Machine-learning estimates, not calculations

Crystal & Functional & Remark & Work of separation [J/m²] \\
\hline
Pm-3m FeNi3(100) on P63/mmc C(0001) & ML-predicted r2SCAN+rVV10 & - & 0.94 \\
film of Co2AlSi2(0001) on ZrSiO4(100) & ML-predicted r2SCAN+rVV10 & this method failed a lab check: work of separation & 0.8 \\
Pt(001) on Si-ended V3Si(111) (A15 structure) & ML-predicted r2SCAN+rVV10 & this method has passed no lab check, and failed one on pairs that react & 5.34 \\
film of LuIr2(111) on NaI(100) & ML-predicted r2SCAN+rVV10 & this method failed a lab check: work of separation & 0.87 \\
film of Nb4O5(101) on TaNi2(110) & ML-predicted r2SCAN+rVV10 & - & 2.75 \\
film of Sn2S3(001) on Tm2O2S(01-11) & ML-predicted r2SCAN+rVV10 & - & 0.36 \\
film of Nb3Sn(110) on Ti3SiC2(0001) & ML-predicted r2SCAN+rVV10 & - & 5.09 \\
film of RhSi(110) on AlInAs2(100) [zincblende (110)] & ML-predicted r2SCAN+rVV10 & this method failed a lab check: work of separation & 1.43 \\
film of Zr(10-11) on MgNb2O6(100) & ML-predicted r2SCAN+rVV10 & this method failed a lab check: work of separation & 2.2 \\
Fm-3m PbTe(100) on P42/mnm FeF2(001) & ML-predicted r2SCAN+rVV10 & - & 0.96 \\
film of SrSn2As2(0001) on SrCaSi(001) & ML-predicted r2SCAN+rVV10 & this method failed a lab check: work of separation & 0.85 \\
film of TbTe(100) on FeRh(100) & ML-predicted r2SCAN+rVV10 & - & 2.5 \\
Pnma SrSnO3(010) on F-43m InP(110) & ML-predicted r2SCAN+rVV10 & - & 1.14 \\
film of Cu3TaSe4(110) on SrTa2O6(001) & ML-predicted r2SCAN+rVV10 & - & 0.57 \\
film of Ir(111) on Ag2BaSnSe4(001) & ML-predicted r2SCAN+rVV10 & this method failed a lab check: work of separation & 1.84 \\
film of V3B2(110) on AgLaOS(102) & ML-predicted r2SCAN+rVV10 & this method failed a lab check: work of separation & 2.69 \\